Machine-learning estimates for materials that may not exist (not first-principles results)

Within ML-r2SCAN+rVV10, a Ni2Ga2Te2Se3(0001) slab (P-3m1, No. 164) is found to have an E_vac − E_VBM of 5.0 eV.

LuTaC2 (R3m) was studied in ML-DFT (r2SCAN), where its estimated band-gap energy equals 0.0 eV.

CsRbTiBe5N10 (P-1, No. 2) was studied in ML-DFT (r2SCAN), where its ε(0) equals 9.

Within ML-HSE06 + spin-orbit coupling, the InxGa1−xAs (x = 0.5625)/Al0.0625Ga0.9375As0.75P0.25 heterojunction, pseudomorphic on Al0.875Ga0.125As(110) (remark: this method failed a lab check) is found to have a barrier height for electrons going from the first layer to the second layer of 0.4 eV.

NH4NiVO4·H2O (Pmn21, No. 31) was studied in ML-r2SCAN+U+rVV10, where its estimated band-gap energy equals 3.1 eV.

Lithium substituting for mercury (LiHg) in HgCd2Te2Se (Cmc21, No. 36) was studied in ML-DD-RSH-CAM (remark: further charges may be stable), where its (0/-) level relative to the valence band maximum equals 0.0 eV.

an Y3Ti3N2(02-21) slab (R-3m, No. 166) was studied in an ML model of the study of adsorption in HSE06 (starting from r2SCAN's structures), where its NH3 adsorption energy (HSE06) equals -1.3 eV.

the InxGa1−xAs (x = 0.875)/AlxGa1−xSb (x = 0.3125) heterojunction, pseudomorphic on AlSb(001) was studied in ML-HSE06 + spin-orbit coupling (remark: this method failed a lab check), where its barrier height for electrons going from the first layer to the second layer equals 1.1 eV.